Surrogate-model predictions

Boron substituting for silicon paired with a silicon vacancy (B_Si–V_Si) in beta-silicon nitride [P6_3/m, No. 176] was studied in ML-estimated HSE06 (remark: shallow levels aren't counted), where its transition level below conduction band (-2/-3) equals 3.37 eV.